Calculated results with some random noise added

approximate HSE06 gives Mg in place of one Al atom next to a vacant Al site in wurtzite AlN (remark: Mg_Al–v_Al can rearrange into a lower defect) an energy of the -1/-2 transition above the valence band top of 2.82 eV.